Surrogate-model predictions

Fm-3m Au(111) on Cmcm CsCuO(110) by estimated r2SCAN+rVV10 (remark: this method failed a lab check: work of separation) => work of interfacial separation 0.5 J m-2
MgPd(111)/ZrTe5(010) interface by estimated r2SCAN+rVV10 => work of interfacial separation 1.2 J m-2
CuMnAs(001)/PtSn2(111) interface by estimated r2SCAN+rVV10 => work of interfacial separation 1.9 J m-2
P-4m2 Ga2AsP(100) [zincblende (110)] on I-42m Cu2CdGeSe4(001) by estimated r2SCAN+rVV10 => work of interfacial separation 0.5 J m-2
YAg(111)/YB6(111) interface by estimated r2SCAN+rVV10 => work of interfacial separation 1.9 J m-2
hexagonal NbN(10-10)/HfN(100) interface by estimated r2SCAN+rVV10 => work of interfacial separation 2.7 J m-2
ScAl3(110)/Ir(110) interface by estimated r2SCAN+rVV10 => work of interfacial separation 5.2 J m-2
HoS(100)/fcc Co(100) interface by estimated r2SCAN+rVV10 => work of interfacial separation 2.1 J m-2
Nb2B3(010)/KBr(110) interface by estimated r2SCAN+rVV10 (remark: this method failed a lab check: work of separation) => work of interfacial separation 0.5 J m-2
LaPt2(111)/ScRh3(100) interface by estimated r2SCAN+rVV10 => work of interfacial separation 4.1 J m-2
Fm-3m ThN(111) on I4/mcm Nb5Ge3(101) by estimated r2SCAN+rVV10 => work of interfacial separation 3.2 J m-2
Pd(001) on a Mg-terminated cubic perovskite-structured KMgF3(001) substrate by estimated r2SCAN+rVV10 (remark: this method failed a lab check: a work of adhesion's change between two substrates) => work of separation (WoS) 0.6 J m-2